Tl2Mn3Se6 (space group C2/m) by ML-DFT-r2SCAN -> cohesive energy 3.3 eV/atom
intermetallic Zr₉V₃Fe₂Ir₂ (space group Pca2₁) by ML-DFT-r2SCAN -> cohesive energy 5.8 eV/atom